{"formula": "BaGeSiSe4", "sg": "No. 11", "case": "missing Ge atom, at the chemical potential limit most favorable to the defect", "xc": "ML-r2SCAN+rVV10 with HSE06 band edges", "remark": "further charges may be stable", "formation energy with Fermi level in mid gap [eV]": 0.77}
{"formula": "glassy Ge39S18Se43", "xc": "ML-r2SCAN+D3", "remark": "a learned potential made the glass", "formation energy [eV/atom]": -0.20}
{"formula": "Ba3SiO", "sg": "Pnma", "xc": "ML-r2SCAN and r2SCAN+rVV10", "static dielectric constant": 34.3}
{"formula": "Mg6Se5S", "sg": "No. 12", "case": "F atom occupying a Se lattice site", "xc": "ML-HSE06", "remark": "further charges may be stable", "transition level above valence band (+1/0) [eV]": 2.79}